Calculated results with some random noise added

| Compound | System | Functional | Remark | Result |
|---|---|---|---|---|
| 4H-SiC | vacancy of Si next to interstitial F | approximate HSE06 | v_Si–F_i can rearrange into a lower defect | -1/-2 level below the conduction band minimum 0.54 eV |
| monoclinic HfO2 | Al_Hf substitutional defect paired with substitutional Ta on the Hf site at nearest-neighbour distance | approximate HSE06 | - | binding energy (positive if they attract) (between neutral defects) 4.33 eV |